Machine-learning estimates, not calculations

P42/mnm TiO2(100) on F-43m YNiBi(100) by ML-estimated r2SCAN+rVV10 → work of separation 1.55 J/m²
Cmcm Zr3AlN(001) on P2/c GdTaO4(010) by ML-estimated r2SCAN+rVV10 (remark: this method failed a lab check: work of separation) → work of separation 1.63 J/m²
Fd-3m YNi2(110) on Pm-3m MgAu(100) by ML-estimated r2SCAN+rVV10 → work of separation 2.87 J/m²
P63/mmc Zr(0001) on Fd-3m MgAl2O4(111) by ML-estimated r2SCAN+rVV10 (remark: this method failed a lab check: work of separation) → work of separation 2.84 J/m²
P63/mmc Hf(10-11) on Fd-3m Si(111) by ML-estimated r2SCAN+rVV10 (remark: this method failed a lab check: work of separation) → work of separation 3.53 J/m²
P-62m Pd2Si(10-10) on Fm-3m K2SnCl6(110) by ML-estimated r2SCAN+rVV10 (remark: this method failed a lab check: work of separation) → work of separation 0.42 J/m²
Pm-3m Ca3PN(110) on P43212 Y2Ge2O7(001) by ML-estimated r2SCAN+rVV10 → work of separation 1.36 J/m²
Pm-3m VTc(110) on Fm-3m LaN(100) by ML-estimated r2SCAN+rVV10 (remark: this method failed a lab check: work of separation) → work of separation 2.07 J/m²